Estimated by a model fitted to DFT

crystal; space group; case; method; remark; result
monoclinic hafnium oxide; P2₁/c; W_{Hf}-P_{O} complex; surrogate HSE06 hybrid DFT; -; binding energy for EF at midgap (positive if bound) 1.72 eV
monoclinic zirconia; P2₁/c; Feᵢ-Ba_{Zr} complex; surrogate HSE06 hybrid DFT; -; binding energy for Ba_{Zr}²⁻ + Feᵢ⁺ -> (Ba_{Zr}-Feᵢ)⁻ (positive if bound) 0.76 eV
cubic calcium fluoride; -; Y_{Ca}-S_{F} complex; ML-predicted HSE06 hybrid DFT; -; binding energy for S_{F}⁰ + Y_{Ca}⁺ -> (S_{F}-Y_{Ca})⁺ (positive if bound) 0.31 eV
quartz (silica); P3₂21; Se_{O}-Be_{Si} complex; ML-estimated HSE06 hybrid DFT; -; binding energy for Be_{Si}⁰ + Se_{O}⁺ -> (Be_{Si}-Se_{O})⁺ (positive if bound) 5.03 eV
diamond cubic silicon; -; Au_{Si}-Au_{Si} complex; ML-estimated HSE06 hybrid DFT; -; binding energy for Au_{Si}⁰ + Au_{Si}⁺ -> (Au_{Si}-Au_{Si})⁺ (positive if bound) 1.45 eV
4H-silicon carbide; -; Mg_{Si}-F_{C} complex; ML-HSE06 hybrid DFT; -; binding energy for F_{C}⁺ + Mg_{Si}⁻ -> (F_{C}-Mg_{Si})⁰ (positive if bound) 3.57 eV
Al₂O₃ (alumina); C2/m; S diffusing interstitially, θ-phase, doubly positive; ML-r2SCAN meta-GGA; -; migration barrier 0.71 eV
wurtzite GaN; P63mc; Mn on Ga's site next to interstitial O; ML-predicted HSE06 hybrid DFT; shallow levels aren't counted; (+/0) CTL above the VBM 0.79 eV
C; Fd-3m; B on C's site next to interstitial Cu; ML-predicted HSE06 hybrid DFT; -; binding energy for B_{C}⁻ + Cuᵢ⁺ -> (B_{C}-Cuᵢ)⁰ (positive if bound) 1.64 eV
bixbyite indium oxide; Ia3̄; Liᵢ-Cd_{In} complex; surrogate HSE06 hybrid DFT; -; binding energy for Cd_{In}⁰ + Liᵢ⁺ -> (Cd_{In}-Liᵢ)⁺ (positive if bound) 0.26 eV
zinc-blende gallium arsenide; F4̄3m; Si_{As}-Na_{Ga} complex; ML-estimated HSE06 hybrid DFT; -; binding energy for Na_{Ga}⁻ + Si_{As}⁻ -> (Na_{Ga}-Si_{As})²⁻ (positive if bound) -0.15 eV
Y₂O₃ (yttrium oxide); Ia3̄; diffusion of the Cl_{O}-V_{O} complex, bixbyite, singly positive; ML-predicted r2SCAN meta-GGA; -; migration barrier 2.51 eV
wurtzite aluminum nitride; -; Cᵢ-Mn_{Al} complex; ML-predicted HSE06 hybrid DFT; -; binding energy for Mn_{Al}⁰ + Cᵢ⁺ -> (Mn_{Al}-Cᵢ)⁺ (positive if bound) 1.48 eV
β-silicon nitride; -; Ba_{Si}-B_{Si} complex; surrogate HSE06 hybrid DFT; shallow levels aren't counted; (0/−) CTL above the VBM 1.31 eV
tetragonal germanium dioxide; -; Crᵢ-V_{O} complex; estimated HSE06 hybrid DFT; shallow levels aren't counted; (4+/3+) CTL above the VBM 1.37 eV
AlAs (aluminum arsenide); F4̄3m; O diffusing interstitially, zinc-blende, doubly negative; ML-predicted HSE06 hybrid DFT; -; migration barrier 2.11 eV
InGaZnO4; P2/m; Sr on Zn's site next to interstitial O, an ordered alloy; ML-HSE06 hybrid DFT; -; binding energy for Sr_{Zn}⁰ + Oᵢ⁰ -> (Sr_{Zn}-Oᵢ)⁰ (positive if bound) 0.2 eV
BeO; P63mc; Hf migration by the interstitial mechanism, wurtzite, charge +4; ML-estimated HSE06 hybrid DFT; -; migration barrier 2.9 eV
BN (boron nitride); F4̄3m; diffusion of the Se_{N}-V_{N} complex, zinc-blende, doubly positive; ML-predicted r2SCAN meta-GGA; -; migration barrier 7.54 eV
diamond-cubic germanium; Fd3̄m; Kᵢ-In_{Ge} complex; ML-predicted HSE06 hybrid DFT; -; binding energy for neutral pair from neutral constituents (positive if bound) 1.18 eV
wurtzite ZnO; P63mc; P on O's site next to interstitial Li; surrogate HSE06 hybrid DFT; shallow levels aren't counted; (2+/+) CTL above the VBM 0.66 eV
zinc-blende SiGe; F4̄3m; O_{Si}-C_{Si} complex, modeled as an ordered alloy; ML-predicted HSE06 hybrid DFT; shallow levels aren't counted; (−/2−) CTL below the CBM 0.01 eV
rhombohedral LaAlO3; R-3c; vacancy of Al next to a vacancy of La; ML-predicted HSE06 hybrid DFT; -; binding energy for V_{Al}²⁺ + V_{La}⁻ -> (V_{Al}-V_{La})⁺ (positive if bound) 1.2 eV
2H-tungsten diselenide; -; Ti_{W}-Mo_{W} complex; estimated HSE06 hybrid DFT; -; binding energy for Mo_{W}⁰ + Ti_{W}⁰ -> (Mo_{W}-Ti_{W})⁰ (positive if bound) -0.09 eV